* Cs3KSnO4 (space group P-1), O vacancy: ML-r2SCAN with HSE06 band edges (remark: further charges may be stable) (+1/0) defect level above the top of the valence band 2.0 eV
* RbGaTe2 (space group I4/mcm), Te vacancy: ML-r2SCAN+rVV10 with HSE06 band edges (remark: further charges may be stable) (+1/0) defect level above the top of the valence band 0.7 eV
* Bi4Mo2O11(O2) (space group P1), substitutional Si impurity at the Mo site: ML-DD-RSH-CAM (remark: further charges may be stable) (+1/0) defect level above the top of the valence band 1.4 eV
* triclinic silver dimolybdate, substitutional Cl impurity at the O site: ML-DFT-HSE06 (remark: further charges may be stable) (+1/0) defect level above the top of the valence band 2.0 eV
* CdZn4Te4S (space group Imm2), substitutional Ce impurity at the Cd site: ML-DFT-HSE06 (remark: further charges may be stable) (+1/0) defect level above the top of the valence band 1.9 eV
* Dy2ZnSe4 (space group Pnma), Se antisite on the Zn site: ML-DFT-HSE06 (remark: further charges may be stable; 4f levels left out) (+1/0) defect level above the top of the valence band 0.6 eV
* Sc3In5SnS13 (space group C2/m), In vacancy: ML-DFT-HSE06 (remark: further charges may be stable) (+1/0) defect level above the top of the valence band 0.2 eV
* RbLaMo2O8 (space group P-3m1), O vacancy: ML-DD-RSH-CAM (remark: further charges may be stable) (+1/0) defect level above the top of the valence band 5.9 eV
* barium zinc pyrovanadate (space group P21/c), substitutional La impurity at the Ba site: ML-DD-RSH-CAM (remark: further charges may be stable) (+1/0) defect level above the top of the valence band 3.9 eV
* Li2Al2Se3Te (space group C2), Al vacancy: ML-r2SCAN with HSE06 band edges (remark: further charges may be stable) (+1/0) defect level above the top of the valence band 1.0 eV
* LiHg2InS4 (space group I-42m), native Hg interstitial: ML-DFT-HSE06 (remark: further charges may be stable) (+1/0) defect level above the top of the valence band 1.7 eV
* AgIn2AsS2 (space group I-4m2), substitutional La impurity at the Ag site: ML-DFT-HSE06 (remark: further charges may be stable) (+1/0) defect level above the top of the valence band 0.8 eV
* Mg3ZnO4 (space group Pmmm), substitutional Al impurity at the Zn site: ML-DFT-HSE06 (remark: further charges may be stable) (+1/0) defect level above the top of the valence band 4.9 eV
* SrHfN2 (space group R-3m), Nb on Hf's site: ML-r2SCAN with HSE06 band edges (remark: further charges may be stable) (+1/0) defect level above the top of the valence band 1.2 eV
* Ba2MgWO6 (space group Fm-3m), Ta on O's site: ML-DFT-HSE06 (remark: further charges may be stable) (+1/0) defect level above the top of the valence band 3.5 eV
* GaAlN2 (space group I-42d), substitutional Si impurity at the Al site: ML-r2SCAN with HSE06 band edges (remark: further charges may be stable) (+1/0) defect level above the top of the valence band 4.2 eV